According to ML-HSE06 + spin-orbit coupling, an Al₀.₇₅In₀.₂₅As/Ga₀.₄₃₇₅In₀.₅₆₂₅As heterostructure, strained to ZnTe (001) (remark: this method failed a lab check) has a VBM of In₀.₂₅Al₀.₇₅As relative to In₀.₅₆₂₅Ga₀.₄₃₇₅As of -0.3 eV.
At the ML-HSE06 + spin-orbit coupling level, an In₀.₃₇₅Ga₀.₆₂₅As₀.₈₇₅Sb₀.₁₂₅/InP heterostructure, strained to InAs (001) (remark: this method failed a lab check) shows a VBM of In₀.₃₇₅Ga₀.₆₂₅As₀.₈₇₅Sb₀.₁₂₅ relative to InP of 0.5 eV.
At the ML-HSE06 + spin-orbit coupling level, an Al₀.₁₈₇₅Ga₀.₈₁₂₅As₀.₂₅Sb₀.₇₅/GaSb₀.₆₈₇₅As₀.₃₁₂₅ heterostructure, strained to InP (001) (remark: this method failed a lab check) shows a VBM of Al₀.₁₈₇₅Ga₀.₈₁₂₅As₀.₂₅Sb₀.₇₅ relative to GaAs₀.₃₁₂₅Sb₀.₆₈₇₅ of 0.0 eV.
At the ML-HSE06 + spin-orbit coupling level, an In₀.₅Al₀.₃₁₂₅Ga₀.₁₈₇₅As/In₀.₈₁₂₅Ga₀.₁₈₇₅As₀.₁₈₇₅P₀.₈₁₂₅ heterostructure, strained to GaAs (001) (remark: this method failed a lab check) shows a VBM of In₀.₅Al₀.₃₁₂₅Ga₀.₁₈₇₅As relative to In₀.₈₁₂₅Ga₀.₁₈₇₅As₀.₁₈₇₅P₀.₈₁₂₅ of 0.2 eV.
According to ML-HSE06 + spin-orbit coupling, a ZnTe₀.₈₁₂₅S₀.₁₈₇₅/AlSb₀.₆₈₇₅P₀.₃₁₂₅ heterostructure, strained to GaAs (001) (remark: this method failed a lab check) has a VBM of ZnS₀.₁₈₇₅Te₀.₈₁₂₅ relative to AlP₀.₃₁₂₅Sb₀.₆₈₇₅ of -0.3 eV.
According to ML-HSE06 + spin-orbit coupling, Al0.9375Ga0.0625P/In0.125Al0.3125Ga0.5625As on Ge(110) (remark: this method failed a lab check) has a VBM of Al₀.₉₃₇₅Ga₀.₀₆₂₅P relative to In₀.₁₂₅Al₀.₃₁₂₅Ga₀.₅₆₂₅As of -0.8 eV.
At the ML-HSE06 + spin-orbit coupling level, a Ga₀.₄₃₇₅Al₀.₅₆₂₅P/Ge heterostructure, strained to GaAs (110) (remark: this method failed a lab check) shows a VBM of Al₀.₅₆₂₅Ga₀.₄₃₇₅P relative to Ge of -1.3 eV.
At the ML-HSE06 + spin-orbit coupling level, In0.6875Al0.125Ga0.1875As0.875Sb0.125/In0.4375Ga0.5625As on InP(001) (remark: this method failed a lab check) shows a VBM of In₀.₆₈₇₅Al₀.₁₂₅Ga₀.₁₈₇₅As₀.₈₇₅Sb₀.₁₂₅ relative to In₀.₄₃₇₅Ga₀.₅₆₂₅As of 0.1 eV.
According to ML-HSE06 + spin-orbit coupling, a GaP₀.₇₅As₀.₂₅/Mg₀.₁₈₇₅Cd₀.₈₁₂₅S heterostructure, strained to InP (001) (remark: this method failed a lab check) has a VBM of GaAs₀.₂₅P₀.₇₅ relative to Cd₀.₈₁₂₅Mg₀.₁₈₇₅S of 1.4 eV.
At the ML-HSE06 + spin-orbit coupling level, In0.5Ga0.5As0.8125P0.1875/GaAs0.4375Sb0.5625 on InP(001) (remark: this method failed a lab check) shows a VBM of In₀.₅Ga₀.₅As₀.₈₁₂₅P₀.₁₈₇₅ relative to GaAs₀.₄₃₇₅Sb₀.₅₆₂₅ of -0.5 eV.
At the ML-HSE06 + spin-orbit coupling level, an In₀.₅₆₂₅Ga₀.₄₃₇₅As₀.₇₅Sb₀.₂₅/Al₀.₁₈₇₅Ga₀.₈₁₂₅As₀.₃₇₅Sb₀.₆₂₅ heterostructure, strained to GaP (001) (remark: this method failed a lab check) shows a VBM of In₀.₅₆₂₅Ga₀.₄₃₇₅As₀.₇₅Sb₀.₂₅ relative to Al₀.₁₈₇₅Ga₀.₈₁₂₅As₀.₃₇₅Sb₀.₆₂₅ of -0.1 eV.
According to ML-HSE06 + spin-orbit coupling, In0.1875Al0.0625Ga0.75As0.4375P0.5625/GaAs0.375Sb0.625 on GaAs(110) (remark: this method failed a lab check) has a VBM of In₀.₁₈₇₅Al₀.₀₆₂₅Ga₀.₇₅As₀.₄₃₇₅P₀.₅₆₂₅ relative to GaAs₀.₃₇₅Sb₀.₆₂₅ of -1.1 eV.
At the ML-HSE06 + spin-orbit coupling level, an In₀.₃₁₂₅Al₀.₀₆₂₅Ga₀.₆₂₅As₀.₆₈₇₅Sb₀.₃₁₂₅/Ga₀.₅Al₀.₅As heterostructure, strained to InP (001) (remark: this method failed a lab check) shows a VBM of In₀.₃₁₂₅Al₀.₀₆₂₅Ga₀.₆₂₅As₀.₆₈₇₅Sb₀.₃₁₂₅ relative to Al₀.₅Ga₀.₅As of 0.4 eV.
At the ML-HSE06 + spin-orbit coupling level, a Zn₀.₇₅Mg₀.₂₅S₀.₁₂₅Se₀.₈₇₅/Al₀.₃₇₅In₀.₆₂₅As heterostructure, strained to InP (001) (remark: this method failed a lab check) shows a VBM of Zn₀.₇₅Mg₀.₂₅S₀.₁₂₅Se₀.₈₇₅ relative to In₀.₆₂₅Al₀.₃₇₅As of -0.9 eV.
At the ML-HSE06 + spin-orbit coupling level, an Al₀.₈₁₂₅In₀.₁₈₇₅Sb/In₀.₆₈₇₅Ga₀.₃₁₂₅As₀.₄₃₇₅Sb₀.₅₆₂₅ heterostructure, strained to GaSb (001) (remark: this method failed a lab check) shows a VBM of In₀.₁₈₇₅Al₀.₈₁₂₅Sb relative to In₀.₆₈₇₅Ga₀.₃₁₂₅As₀.₄₃₇₅Sb₀.₅₆₂₅ of -0.1 eV.
According to ML-HSE06 + spin-orbit coupling, AlSb/AlAs on AlSb(001) (remark: this method failed a lab check) has a VBM of AlSb relative to AlAs of 0.3 eV.
At the ML-HSE06 + spin-orbit coupling level, an InP/GaP₀.₄₃₇₅As₀.₅₆₂₅ heterostructure, strained to InP (001) (remark: this method failed a lab check) shows a VBM of InP relative to GaAs₀.₅₆₂₅P₀.₄₃₇₅ of -0.5 eV.
According to ML-HSE06 + spin-orbit coupling, a Ge₀.₁₅₆₂₅Si₀.₈₄₃₇₅/Al₀.₁₈₇₅Ga₀.₈₁₂₅As₀.₅₆₂₅P₀.₄₃₇₅ heterostructure, strained to GaAs (001) (remark: this method failed a lab check) has a VBM of Si₀.₈₄₃₇₅Ge₀.₁₅₆₂₅ relative to Al₀.₁₈₇₅Ga₀.₈₁₂₅As₀.₅₆₂₅P₀.₄₃₇₅ of 0.2 eV.
At the ML-HSE06 + spin-orbit coupling level, a Ga₀.₈₁₂₅Al₀.₁₈₇₅As/Ga₀.₅In₀.₅As heterostructure, strained to AlAs₀.₂₅Sb₀.₇₅ (001) (remark: this method failed a lab check) shows a VBM of Al₀.₁₈₇₅Ga₀.₈₁₂₅As relative to In₀.₅Ga₀.₅As of 0.1 eV.
At the ML-HSE06 + spin-orbit coupling level, an In₀.₁₂₅Al₀.₃₁₂₅Ga₀.₅₆₂₅As/Al₀.₉₃₇₅Ga₀.₀₆₂₅As₀.₅P₀.₃₇₅Sb₀.₁₂₅ heterostructure, strained to GaP (001) (remark: this method failed a lab check) shows a VBM of In₀.₁₂₅Al₀.₃₁₂₅Ga₀.₅₆₂₅As relative to Al₀.₉₃₇₅Ga₀.₀₆₂₅As₀.₅P₀.₃₇₅Sb₀.₁₂₅ of 0.3 eV.
According to ML-HSE06 + spin-orbit coupling, In0.125Ga0.875As/In0.1875Al0.8125As on GaAs(001) (remark: this method failed a lab check) has a VBM of In₀.₁₂₅Ga₀.₈₇₅As relative to In₀.₁₈₇₅Al₀.₈₁₂₅As of 0.4 eV.
According to ML-HSE06 + spin-orbit coupling, an AlSb₀.₅As₀.₅/In₀.₇₅Ga₀.₂₅P₀.₃₇₅Sb₀.₆₂₅ heterostructure, strained to GaSb (001) (remark: this method failed a lab check) has a VBM of AlAs₀.₅Sb₀.₅ relative to In₀.₇₅Ga₀.₂₅P₀.₃₇₅Sb₀.₆₂₅ of -0.4 eV.
At the ML-HSE06 + spin-orbit coupling level, In0.75Al0.25As/In0.3125Ga0.6875As0.8125P0.1875 on Zn0.5625Cd0.4375S(001) (remark: this method failed a lab check) shows a VBM of In₀.₇₅Al₀.₂₅As relative to In₀.₃₁₂₅Ga₀.₆₈₇₅As₀.₈₁₂₅P₀.₁₈₇₅ of 0.1 eV.
At the ML-HSE06 + spin-orbit coupling level, a Si/Si₀.₀₆₂₅Ge₀.₉₀₆₂₅Sn₀.₀₃₁₂₅ heterostructure, strained to Si (001) (remark: this method failed a lab check) shows a VBM of Si relative to Si₀.₀₆₂₅Ge₀.₉₀₆₂₅Sn₀.₀₃₁₂₅ of -1.1 eV.